Estimates from a network trained on simulations (not calculations).

At the ML-DFT-r2SCAN level, the (011) U2Pt surface (space group Pnma) shows a WF of 3.2 eV.